Formula & Theory & Remark & Work per unit area to separate the interface into two free surfaces [J m-2] \\
\hline
R3m zirconium dichloride (0001) with a Pnma lanthanum borate (101) overlayer & ML-r2SCAN+rVV10 & this method failed a lab check & 0.35 \\